Within ML-r²SCAN, the (010) surface plane of Ca4InSbO8 in Cmmm is found to have an IP of 5.01 eV.

Within ML-r²SCAN, the (101) surface plane of Sr2YSnN3 in I-42m is found to have an IP of 2.78 eV.

Within ML-r²SCAN, the (001) surface plane of yttrium niobate in Pbca is found to have an IP of 7.51 eV.

Within ML-r²SCAN, the (010) surface plane of CaNb2O4 in Pmm2 is found to have an IP of 2.10 eV.

Within ML-r²SCAN, the (001) surface plane of BeZrF6 in Cmme is found to have an IP of 10.27 eV.

The (100) surface plane of SnGeP4 in P21/m was studied in ML-r²SCAN, where its IP equals 5.04 eV.

The (010) surface plane of B3AsN2 in Cc was studied in ML-r²SCAN, where its IP equals 5.41 eV.

Within ML-r²SCAN, the (011) surface plane of Ca3Mg2O6 in P-1 is found to have an IP of 4.18 eV.

Within ML-r²SCAN, the (105) surface of Li4Ba2SrP4 in Immm is found to have an IP of 2.98 eV.

Within ML-r²SCAN, the (30-2) surface of Sr3Ce2HfN6 in C2/m is found to have an IP of 2.83 eV.

The (1-10) surface of Cs3(Bi2O2F10)(BiF6) in P-1 was studied in ML-r²SCAN+rVV10, where its IP equals 8.46 eV.

The (0001) surface plane of TiAsPSe6 in R3 was studied in ML-r²SCAN+rVV10, where its IP equals 5.85 eV.